Estimates for ideal, clean interfaces

Calculations on the LaMg3(110)/Cu3NbS4(100) interface with estimated r2SCAN+rVV10 (remark: this method failed a lab check: work of separation) yield a work of separation W_sep of 1.3 J/m².